Rough figures, taken from calculations and perturbed at random

wurtzite AlN, Zr_Al substitutional defect as a nearest neighbour of Zr at a site normally held by Al / approximate HSE06 / -1/-2 transition level relative to the CBM (downward) -0.38 eV
wurtzite ZnO (P63mc), 1NN complex of Li substituting for Zn with the Na_Zn substitutional defect / approximate HSE06 (remark: a level of Li_Zn–Na_Zn(0) may be missing; at or just beyond a band edge in HSE06) / 0/-1 thermodynamic level below the CBM 2.75 eV
molybdenite (MoS2) (P63/mmc), F at a site normally held by S as a nearest neighbour of C at a site normally held by S / approximate HSE06 (remark: at or just beyond a band edge in HSE06) / distance of the +1/0 level below the conduction band 1.66 eV
bulk hexagonal BN, Si atom occupying a B site / approximate HSE06 / transition level below conduction band (0/-1) 1.68 eV
c-Si, Te_Si-Te_Si complex / approximate HSE06 / energy of the +2/+1 transition below the conduction band bottom -0.03 eV
m-HfO2, La in place of one Hf atom paired with a Mg atom occupying a Hf site / approximate HSE06 (remark: the host may rearrange around La_Hf–Mg_Hf(0); the host may rearrange around La_Hf–Mg_Hf(-1)) / 0/-1 thermodynamic level below the CBM 5.4 eV
periclase (MgO), B on Mg's site next to F on O's site / approximate HSE06 (remark: B_Mg–F_O can rearrange into a lower defect) / +2/+1 level below the conduction band minimum 1.13 eV
θ-Al2O3, N_O-N_O complex / approximate HSE06 / transition level below conduction band (0/-2) 2.22 eV
cuprite Cu2O, Mg on Cu's site / approximate HSE06 (remark: the host may rearrange around Mg_Cu(-1)) / depth of the 0/-1 level below the CBM 0.37 eV
crystalline InGaZnO4, with Ga and Zn ordered in rows, nearest-neighbor pair of a Zn atom occupying a Ga site and a Li_Zn substitution / approximate HSE06 / distance of the -1/-2 level below the conduction band 1.96 eV
germanium, vacancy left by a missing Ge atom adjacent to the Al-on-Ge substitution / approximate HSE06 (remark: Al_Ge–v_Ge(-2) may not be converged) / transition level below conduction band (-2/-3) 0.49 eV
HfZrO4 (Pc), yttrium in place of one zirconium atom beside a magnesium atom occupying a hafnium site, an ordered alloy / approximate HSE06 (remark: the host may rearrange around Mg_Hf–Y_Zr(0)) / energy of the 0/-1 transition below the conduction band bottom 4.09 eV
rhombohedral perovskite LaAlO3, O vacancy beside a Si atom occupying an Al site / approximate HSE06 / transition level below conduction band (+3/+2) 1.96 eV
4H-SiC (P63mc), 1NN complex of the B_C substitutional defect with Sc on the Si sublattice / approximate HSE06 (remark: B_C–Sc_Si can rearrange into a lower defect) / transition level below conduction band (-1/-2) 0.58 eV